To the reader: each result here is what a machine-learned model estimates the named functional would give, not a calculation or measurement. Some random noise has been added.

According to ML-HSE06, the binding energy (positive if they attract) (between neutral defects) for a nearest-neighbor Si_O–Pt_i pair in cubic yttria (Ia-3) equals 5.3 eV.
Q: What is the ML-HSE06 binding energy (positive if they attract) (between neutral defects) for the vacancy–Sc complex (Vac_As–Sc_B) in cubic BAs (F-43m, cubic)? A: 3.7 eV.
In the ML-HSE06 description of the Hᵢ-Sc_N associate in orthorhombic Si₂N₂O (Cmc2₁), the association energy for neutral pair from neutral constituents (energy released on pairing) is about 3.8 eV.
The ML-HSE06 data give the pair binding energy for neutral pair from neutral constituents (energy cost of separating the pair) for the V$_\text{Zr}$-Cd$_\text{Zr}$ associate in baddeleyite (ZrO$_{2}$) as about 0.84 eV.
We consider a defect pair of a phosphorus substitutional on germanium and a selenium substitutional on oxygen (PGe–SeO) in quartz-type germania, for which the ML-HSE06 E_bind (neutral defects, energy cost of separating the pair) is -0.7 eV.
In the ML-HSE06 description of a vacancy of N next to Zn on B's site in h-BN (P63/mmc), the binding energy (positive if they attract) (between neutral defects) is 6.5 eV.
The complex binding energy (neutral defects, > 0 is attractive) for interstitial Ag next to interstitial Ta in alpha-SnO (P4/nmm), according to ML-HSE06, is about -0.1 eV.
The ML-HSE06 number for the binding energy (positive if bound) for neutral pair from neutral constituents of O on S's site next to Te on S's site in 2H-MoS2 (P63/mmc) is about 0.7 eV.
The ML-HSE06 value of the binding energy (neutral pair relative to its separate neutral parts, positive if bound) for a pair of adjacent defects in single-layer MoTe2 comprising one W atom in place of a host Te atom and O occupying one Mo site is about 2.20 eV.
At the ML-HSE06 level, the pair binding energy (positive if bound) for neutral pair from neutral constituents for the Cl_i–Nb_In center in bixbyite In2O3 is 3.0 eV.
Evaluating the binding energy (neutral defects, positive if bound) for N on As's site next to Sb on As's site in zinc-blende GaAs (F-43m) with ML-HSE06 gives about 0.2 eV.
For the S_O-Al_i associate in monoclinic zirconia (#14), we find the ML-HSE06 binding energy (positive if they attract) (between neutral defects) to be about -0.09 eV.
Applied to Mo on Al's site next to interstitial B in wurtzite AlN (P63mc), ML-HSE06 gives the binding energy of the complex for neutral pair from neutral constituents (positive means attraction) as 1.4 eV.
The binding energy (positive if they attract) (between neutral defects) that ML-HSE06 assigns to the complex formed by substitutional tantalum on the boron site and the silver interstitial (Ta_B–Ag_i) in hexagonal boron nitride is about 1.70 eV.
Estimated E_bind (positive if bound) for neutral pair from neutral constituents for an O vacancy neighboring the Ti self-interstitial in tetragonal strontium titanate (I4/mcm, tetragonal) (ML-HSE06): 0.6 eV.
According to ML-HSE06, the binding energy of the complex (positive = bound) for neutral pair from neutral constituents for a C dopant on a Si site neighboring a Te dopant on an O site in quartz (silicon dioxide) (P3₂21, trigonal) equals about 1.7 eV.
Based on ML-HSE06, the complex binding energy (neutral pair from neutral constituents, isolated defects minus complex) for the (V<sub>Ga</sub>–Au<sub>Ga</sub>) defect complex in IGZO (P2/m, long-range-ordered alloy) is estimated at 1.2 eV.
If you need the pairing energy for neutral defects (positive if bound) for Bi on F's site next to interstitial H in CaF2 (Fm-3m), ML-HSE06 gives 4.22 eV.
